Estimated by a model fitted to DFT

AgCoO$_{2}$ (0001) (P6$_{3}$/mmc) on a ZnSnF$_{6}$ (01$\bar{1}$2) (R$\bar{3}$) substrate by ML-predicted r²SCAN+rVV10 -> work per unit area to separate the interface into two free surfaces 0.59 J m⁻²
BiTi$_{8}$O$_{7}$ (010) (Cmmm) on a Sn (110) (I4$_{1}$/amd) substrate by ML-predicted r²SCAN+rVV10 -> work per unit area to separate the interface into two free surfaces 1.25 J m⁻²
Cmcm TaB(010) on P-3m1 PtSe2(0001) by ML-predicted r²SCAN+rVV10 -> work per unit area to separate the interface into two free surfaces 2.87 J m⁻²
Cmce Ga(100) on P63/mmc Ti(10-11) by ML-predicted r²SCAN+rVV10 -> work per unit area to separate the interface into two free surfaces 3.36 J m⁻²
ZrPtGe (101) (Pnma) on a Pd$_{4}$Se (100) (P$\bar{4}$2$_{1}$c) substrate by ML-predicted r²SCAN+rVV10 -> work per unit area to separate the interface into two free surfaces 3.85 J m⁻²
NbN (10$\bar{1}$0) (P$\bar{6}$m2) on a FeRh (110) (Pm$\bar{3}$m) substrate by ML-predicted r²SCAN+rVV10 -> work per unit area to separate the interface into two free surfaces 3.23 J m⁻²
Cr(110) on ZrC(001) (rock salt structure) by ML-predicted r²SCAN+rVV10 (remark: this method has passed no lab check, and failed one on pairs that react) -> reversible work per unit area to separate the interface into two free surfaces 3.28 J m⁻²
ZrGe$_{2}$ (010) (Cmcm) on a Li$_{2}$Te (110) (Fm$\bar{3}$m) substrate by ML-predicted r²SCAN+rVV10 (remark: this method failed a lab check: work of separation) -> work per unit area to separate the interface into two free surfaces 0.66 J m⁻²
TiGe$_{2}$ (111) (Fddd) on a WC (10$\bar{1}$0) (P$\bar{6}$m2) substrate by ML-predicted r²SCAN+rVV10 -> work per unit area to separate the interface into two free surfaces 2.74 J m⁻²
Im-3m V(100) on R-3m KLaO2(10-14) by ML-predicted r²SCAN+rVV10 (remark: this method failed a lab check: work of separation) -> work per unit area to separate the interface into two free surfaces 0.94 J m⁻²
NbGe$_{2}$ (10$\bar{1}$0) (P6$_{2}$22) on a ScAlN$_{2}$ (010) (Pmc2$_{1}$) [wurtzite (10-10)] substrate by ML-predicted r²SCAN+rVV10 (remark: this method failed a lab check: work of separation) -> work per unit area to separate the interface into two free surfaces 2.63 J m⁻²
I4/mmm WSi2(001) on Fd-3m LaMg2(110) by ML-predicted r²SCAN+rVV10 -> work per unit area to separate the interface into two free surfaces 2.84 J m⁻²
MoB (001) (I4$_{1}$/amd) on an AgTaF$_{6}$ (001) (P4$_{2}$/mcm) substrate by ML-predicted r²SCAN+rVV10 (remark: this method failed a lab check: work of separation) -> work per unit area to separate the interface into two free surfaces 0.98 J m⁻²
film of V (110) on BN (110) (zinc blende structure) by ML-predicted r²SCAN+rVV10 (remark: this method failed its lab check) -> reversible work per unit area to separate the interface into two free surfaces 3.52 J m⁻²
ThTe (110) (Pm$\bar{3}$m) on a Ba$_{4}$Sb$_{2}$O (101) (I4/mmm) substrate by ML-predicted r²SCAN+rVV10 (remark: this method failed a lab check: work of separation) -> work per unit area to separate the interface into two free surfaces 0.82 J m⁻²
YSi$_{2}$ (10$\bar{1}$1) (P6/mmm) on a SrTiO$_{3}$ (110) (Pm$\bar{3}$m) substrate by ML-predicted r²SCAN+rVV10 (remark: this method failed a lab check: work of separation) -> work per unit area to separate the interface into two free surfaces 1.42 J m⁻²